A fitted model's guesses for possibly hypothetical materials (not first-principles results):

We ran ML-r2SCAN+SOC on Sb8Te5Se6S4 (I4122, tetragonal) and found that its valence-band spin-splitting strength α_v is 0.2675 eV Å.
When YAgTeS (Cmm2, orthorhombic) is calculated with ML-r2SCAN+SOC, the valence-band spin-splitting strength α_v is 0.1562 eV Å.
When MgTiCr2SO12 (C2/m, monoclinic) is calculated with ML-r2SCAN+SOC, the valence-band spin-splitting strength α_v is 0.0000 eV Å.
When Hf3Sc2H15C5N25 (P-1) is calculated with ML-r2SCAN+SOC, the valence-band spin-splitting strength α_v is 0.0000 eV Å.
We ran ML-r2SCAN+SOC on ZnZrS3 (P21/m, monoclinic) and found that its valence-band spin-splitting strength α_v is 0.0000 eV Å.
When Y(SeO4)(OH) (P21/c, monoclinic) is calculated with ML-r2SCAN+SOC, the valence-band spin-splitting strength α_v is 0.0000 eV Å.
We ran ML-r2SCAN+SOC on Ca6Ga2As3P3 (I422, tetragonal) and found that its valence-band spin-splitting strength α_v is 0.0856 eV Å.
When KBrF4 (potassium tetrafluorobromate) (Cmc21, orthorhombic) is calculated with ML-r2SCAN+SOC, the valence-band spin-splitting strength α_v is 0.0696 eV Å.
When CsInSnBr6 (P312, trigonal) is calculated with ML-r2SCAN+SOC, the valence-band spin-splitting strength α_v is 0.2172 eV Å.
We ran ML-r2SCAN+SOC on Ca4SiP4 (P42/nmc, tetragonal) and found that its valence-band spin-splitting strength α_v is 0.0000 eV Å.
We ran ML-r2SCAN+SOC on Rb2NaInP2 (C2, monoclinic) and found that its valence-band spin-splitting strength α_v is 0.0885 eV Å.
We ran ML-r2SCAN+SOC on KSr2AlSeF12 (P21, monoclinic) and found that its valence-band spin-splitting strength α_v is 0.0586 eV Å.